Machine-learning estimates, not calculations

{"formula": "monoclinic HfO2", "case": "N on O's site next to interstitial Cr", "xc": "surrogate HSE06", "complex binding energy for total charge -1 [eV]": 0.31}
{"formula": "alpha-Al2O3", "case": "In substituting for Al next to S at an O site", "xc": "ML-estimated HSE06", "energy released by the reaction In_Al(0) + S_O(+2) → In_Al–S_O(+2) [eV]": 0.45}